amorphous W57Te27Pb16 oxide by ML-r2SCAN+rVV10 (remark: a learned potential made the glass) → Young's modulus 38.1 GPa
glassy Zn0.31Si0.24Nb0.23In0.22O1.695 by ML-r2SCAN+rVV10 (remark: a learned potential made the glass) → Young's modulus 84 GPa
glassy Hf0.61Ta0.21La0.18O2.015 by ML-r2SCAN+rVV10 (remark: a learned potential made the glass) → Young's modulus 122 GPa
glassy Si0.17Sb0.03Se0.71S0.09 by ML-r2SCAN+rVV10 (remark: a learned potential made the glass) → Young's modulus 11.8 GPa
glassy Zr0.68Si0.21Ca0.11O1.89 by ML-r2SCAN+rVV10 (remark: a learned potential made the glass) → Young's modulus 113 GPa
glassy Sr0.51Ta0.25Ti0.16Sc0.08O1.575 by ML-r2SCAN+rVV10 (remark: a learned potential made the glass) → Young's modulus 72 GPa
glassy Ga0.27Se0.31S0.42 by ML-r2SCAN+rVV10 (remark: a learned potential made the glass) → Young's modulus 25.1 GPa
amorphous Ni70P16Zr14 by ML-r2SCAN meta-GGA (remark: a learned potential made the glass; the modulus is about 15% above a fully relaxed glass's) → Young's modulus 125 GPa